ML-r2SCANh gives cubic GaIrNiTi [#216] a formation energy of -0.8 eV per atom.